Crystal  Functional  Unrelaxed separation energy per unit area [J/m^2]
1L α-In2Se3 (octahedral In down) supported on Pd(111)  ML-r²SCAN+rVV10  1.64
1L SnSe2 supported on Cd(10-10)  ML-r²SCAN+rVV10  0.66
monolayer WSSe (S side down) on Cu(111)  ML-r²SCAN+rVV10  0.84
1L MoSSe (S side down) supported on Cu3Au(111)  ML-r²SCAN+rVV10  0.85